{"formula": "cubic CoSi", "sg": "P2_13, #198", "case": "neutral Co vacancy defect (Vac_Co), μ_Co at the Co-rich limit", "xc": "ML-r2SCAN", "defect formation energy [eV]": 1.32}
{"formula": "Y5Ni2Sn2", "sg": "Cmce", "case": "neutral Ni vacancy, Ni-rich", "xc": "ML-r2SCAN", "defect formation energy [eV]": 0.96}
{"formula": "monoclinic ordered PdIn0.5Ga0.5", "sg": "P2_1/m, #11", "case": "neutral In vacancy defect (Vac_In), μ_In at the In-rich limit", "xc": "ML-r2SCAN", "defect formation energy [eV]": 1.92}
{"formula": "Y6BSe5", "sg": "C2/m", "case": "neutral B vacancy, B-rich", "xc": "ML-r2SCAN", "defect formation energy [eV]": 2.00}
{"formula": "tetragonal Au8In2LaRh2Sb", "sg": "P4/n, #85", "case": "neutral La vacancy defect (Vac_La), μ_La at the La-rich limit", "xc": "ML-r2SCAN", "defect formation energy [eV]": 4.24}
{"formula": "tetragonal GeMg3Rh4", "sg": "I4/mmm, #139", "case": "neutral Ge vacancy defect (Vac_Ge), μ_Ge at the Ge-rich limit", "xc": "ML-r2SCAN", "defect formation energy [eV]": 4.05}
{"formula": "BaSrZn", "sg": "P4/nmm", "case": "neutral Zn vacancy, Zn-rich", "xc": "ML-r²SCAN+rVV10", "defect formation energy [eV]": 0.48}
{"formula": "tetragonal EuNTi", "sg": "P4_2/mmc, #131", "case": "neutral N vacancy defect (Vac_N), μ_N at the N-rich limit", "xc": "ML-r2SCAN", "defect formation energy [eV]": 4.39}
{"formula": "monoclinic AgBaCa", "sg": "C2/m, #12", "case": "neutral Ag vacancy defect (Vac_Ag), μ_Ag at the Ag-rich limit", "xc": "ML-r2SCAN", "defect formation energy [eV]": 0.64}
{"formula": "Ca6Au2S9", "sg": "P-3m1", "case": "neutral S vacancy, S-rich", "xc": "ML-r²SCAN+rVV10", "defect formation energy [eV]": 0.89}
{"formula": "SnWO4", "sg": "I41/amd", "case": "neutral W vacancy, W-rich", "xc": "ML-r2SCAN", "defect formation energy [eV]": 9.19}
{"formula": "rhombohedral Al4Cu2NNi13", "sg": "R3m, #160", "case": "neutral Al vacancy defect (Vac_Al), μ_Al at the Al-rich limit", "xc": "ML-r2SCAN", "defect formation energy [eV]": 3.12}